A fitted model's guesses for possibly hypothetical materials (not calculations)

crystal; symmetry; functional; imaginary part of the relative permittivity at 633 nm
Al9IrBa; P6_3/mmc; ML-DFT (r2SCAN); 32.2
Dy2Pu2Ga10Co3; P3; ML-DFT (r2SCAN); 25.2
CuAg2P4; R-3m; ML-DFT (r2SCAN); 8.7
Ga4GeAs3; I-42m; ML-DFT (r2SCAN); 2.2
Zn2Zr13; P-1; ML-DFT (r2SCAN); 23.8
Mo6WGe6; P-3; ML-DFT (r2SCAN); 21.9
LiMgNiSn; F-43m; ML-DFT (r2SCAN); 5.0
Co2NbWSr; I-4m2; ML-DFT (r2SCAN); 19.8
CuBa2AsSb; Pca2_1; ML-r2SCAN+rVV10; 8.3
Sc4Ir5In; P4/mmm; ML-DFT (r2SCAN); 14.7
ScZrSbFe; R-3m; ML-DFT (r2SCAN); 17.5
Mn3Hf2Si; R-3m; ML-DFT (r2SCAN); 24.3
V8CP3Te4; R-3m; ML-DFT (r2SCAN); 17.1
TaGa2Ir2Sr2; C2/m; ML-DFT (r2SCAN); 14.1
Ga16Fe3Y4; P4/mmm; ML-DFT (r2SCAN); 29.4
ZrSeIn; C2/m; ML-DFT (r2SCAN); 16.1